Estimates, from a fitted model

Each compound, then its ML-estimated Vickers hardness H_V [HV]
Cr2Ag2As2S11, 208
MnNiPd, 317
Ni3Hf5, 783
Bi2.482Sc0.438Pb0.02Te1.01Se1.73S0.32, 104
TbAgSn, 286
Er11Pb9Sc4, 222
Zn0.8Y0.2O (P63mc), 550
S8Ti3Zr, 186